Output of a DFT surrogate.

compound & symmetry & system & theory & remark & result \\
\hline
Bi2 Fe1 Pd1 Zr2(0 0 1) slab & I$\bar{4}$2d, No. 122 & - & ML-DFT (r2SCAN) & - & surface energy 1.42 J/m^2 \\
ThZr2SiO8 & Cmmm & - & ML-DFT (r2SCAN) & - & static dielectric constant 31.4 \\
Lu1 Nb1 O4 & I4$_1$/a, No. 88 & $\mathrm{Mn_{Nb}}$ & ML-hybrid DFT (HSE06) & further charges may be stable & trap level E$_t$ − E$_v$ (0/-1) 1.90 eV \\
ScTiGa5Co2SnPt5 & P4/mmm & - & ML-DFT (r2SCAN) & - & plasma energy ħω_p 3.65 eV \\
ML Bi$_2$Te$_3$ on a Pb(110) electrode & - & - & ML-r2SCAN+rVV10 with HSE06 band edges & this method failed a lab check & electron injection barrier -0.77 eV \\
As impurity in Al at T = 700 K & - & - & ML-DFT (r2SCAN) & - & segregation free energy at grain boundaries (ΔF$_{seg}$) -0.47 eV \\
Ba1 Ge1 Mn1 & Pnma, No. 62 & - & ML-DFT (PBEsol) & - & bulk resistivity at room temperature 177 μΩ·cm \\
LaNi2Sn2 & P21/m & - & ML-DFT (r2SCAN) & - & bulk resistivity at room temperature 30.3 μΩ·cm \\